Machine-learning estimates for real and hypothetical materials (not first-principles results).

We ran ML-r2SCAN meta-GGA on K3HP2O7 in C2221 and found that its frequency of the highest polar LO mode is 2318 cm⁻¹.